Machine-learning estimates, not calculations

Ta$_{2}$C(01$\bar{1}$1) [P$\bar{3}$m1] deposited on La(0001) [P6$_{3}$/mmc] by ML-r2SCAN+rVV10 => work of interfacial separation 2.62 J m-2
Li(100) [Im$\bar{3}$m] deposited on YPo(100) [Fm$\bar{3}$m] by ML-r2SCAN+rVV10 => work of interfacial separation 0.57 J m-2
TiIr$_{3}$(111) [Pm$\bar{3}$m] deposited on Ta$_{2}$AlC(0001) [P6$_{3}$/mmc] by ML-r2SCAN+rVV10 => work of interfacial separation 6.12 J m-2
Nb$_{4}$O$_{5}$(100) [P4$_{2}$/nmc] deposited on RbHoS$_{2}$(11$\bar{2}$0) [R$\bar{3}$m] by ML-r2SCAN+rVV10 (remark: this method failed a lab check: work of separation) => work of interfacial separation 1.59 J m-2
PbI$_{2}$(0001) [P6$_{3}$mc] [4H polytype] deposited on C(111) [Fd$\bar{3}$m] by ML-r2SCAN+rVV10 => work of interfacial separation 0.58 J m-2
BaAgSb(10$\bar{1}$0) [P6$_{3}$/mmc] deposited on CaS(100) [Fm$\bar{3}$m] by ML-r2SCAN+rVV10 => work of interfacial separation 0.46 J m-2
ZrRh$_{3}$(111) [Pm$\bar{3}$m] deposited on Au(111) [Fm$\bar{3}$m] by ML-r2SCAN+rVV10 => work of interfacial separation 3.63 J m-2
Ti$_{5}$Al$_{2}$C$_{3}$(0001) [R$\bar{3}$m] deposited on LaRh$_{2}$(100) [Fd$\bar{3}$m] by ML-r2SCAN+rVV10 => work of interfacial separation 3.98 J m-2
Ni(110) [Fm$\bar{3}$m] deposited on YZn(100) [Pm$\bar{3}$m] by ML-r2SCAN+rVV10 => work of interfacial separation 4.4 J m-2
CuSe$_{2}$(001) [Pnnm] deposited on Cr(110) [Im$\bar{3}$m] by ML-r2SCAN+rVV10 => work of interfacial separation 3.11 J m-2
P4/mmm TiAl(110) on F-43m CdS(110) by ML-r2SCAN+rVV10 (remark: this method failed a lab check: work of separation) => work of interfacial separation 1.52 J m-2
Ir(001) on top of TiAl-terminated Ti$_{3}$AlC(001) by ML-r2SCAN+rVV10 (remark: this method has passed no lab check, and failed one on pairs that react) => work of separation (WoS) 5.52 J m-2
ZnSe(111)B [F$\bar{4}$3m] deposited on Cs$_{2}$O(0001) [R$\bar{3}$m] by ML-r2SCAN+rVV10 => work of interfacial separation 0.45 J m-2
P63/mmc Ru(10-11) on Pnma Sr2Ge(100) by ML-r2SCAN+rVV10 (remark: this method failed a lab check: work of separation) => work of interfacial separation 1.93 J m-2
Co$_{2}$FeAl(110) [Fm$\bar{3}$m] deposited on SrF$_{2}$(110) [Fm$\bar{3}$m] by ML-r2SCAN+rVV10 (remark: this method failed a lab check: work of separation) => work of interfacial separation 0.68 J m-2
Pm-3m NdHg(111) on R-3m KLaTe2(0001) by ML-r2SCAN+rVV10 (remark: this method failed a lab check: work of separation) => work of interfacial separation 0.54 J m-2
Tl(0001) on top of RhSi(001) by ML-r2SCAN+rVV10 (remark: this method has passed no lab check, and failed one on pairs that react) => work of separation (WoS) 1.47 J m-2
Fm-3m Rb2SnCl6(110) on Cmcm InI(010) by ML-r2SCAN+rVV10 => work of interfacial separation 0.19 J m-2
Fm-3m Au(100) on P21/m HfTe3(001) by ML-r2SCAN+rVV10 => work of interfacial separation 1.2 J m-2
Ag(110) [Fm$\bar{3}$m] deposited on MnTe(0001) [P6$_{3}$/mmc] by ML-r2SCAN+rVV10 (remark: this method failed a lab check: work of separation) => work of interfacial separation 0.93 J m-2
YPt$_{3}$(111) [Pm$\bar{3}$m] deposited on Sr$_{2}$Nb$_{5}$O$_{9}$(001) [P4/mmm] by ML-r2SCAN+rVV10 => work of interfacial separation 1.82 J m-2
GaSb(110) [F$\bar{4}$3m] deposited on Ba$_{2}$BiSbO$_{6}$(10$\bar{1}$4) [R$\bar{3}$] by ML-r2SCAN+rVV10 => work of interfacial separation 0.9 J m-2
NbAu$_{2}$(10$\bar{1}$0) [P6/mmm] deposited on LaCuOS(101) [P4/nmm] by ML-r2SCAN+rVV10 (remark: this method failed a lab check: work of separation) => work of interfacial separation 2.57 J m-2
Ta$_{2}$GaC(0001) [P6$_{3}$/mmc] deposited on NdPt$_{2}$(100) [Fd$\bar{3}$m] by ML-r2SCAN+rVV10 => work of interfacial separation 4.15 J m-2